{"compound": "Y0.62Ta0.38O1.88 glass", "method": "ML-r²SCAN", "remark": "a learned potential made the glass", "static dielectric constant": 19.6}